Estimated by a model fitted to DFT

estimated r2SCAN+rVV10 predicts that orthorhombic Pd$_3$Te$_2$ (021) on top of face-centered cubic Rh (111) has an interface separation energy of 2.81 J/m2.